## InYN2 (Pna21), interstitial Li, in the growth that favours it most
ML-r²SCAN with HSE06 band edges results
remark: further charges may be stable
formation energy for EF in the middle of the band gap: 0.20 eV

## amorphous Sc52C48 oxynitride with 48% N
ML-r²SCAN+rVV10 results
remark: a learned potential made the glass
per-atom formation energy: -2.23 eV atom⁻¹

## ordered CdTe0.5S0.5 (Pmc2_1, orthorhombic), native Te interstitial (Te_i), growth conditions giving the lowest defect formation energy
ML-r²SCAN+rVV10 with HSE06 band edges results
remark: further charges may be stable
formation energy for EF in the middle of the band gap: 1.60 eV

## MnCr4Te8 (manganese chromium telluride) (R-3m, rhombohedral), (0001) surface plane
an ML model of the study of adsorption in HSE06 (starting from r²SCAN's structures) results
hybrid-DFT (HSE06) adsorption energy for *H: 0.36 eV

## Sr6Ca4Mg5F30 (strontium calcium magnesium fluoride) (P-1, triclinic)
ML-r²SCAN+U results
rigidity modulus: 37.3 GPa

## Hf-Sc-Al-Zn compound Hf9Sc3Al36Zn2 (P4mm, tetragonal)
ML-r²SCAN results
Drude plasma energy ħΩ_p: 3.44 eV

## Ni in Mo at 650 K
ML-r²SCAN results
ΔG_seg (bulk → GB): -1.21 eV

## Sc3Po (Pnma, orthorhombic), (100) surface plane
ML-r²SCAN results
work function Φ: 3.29 eV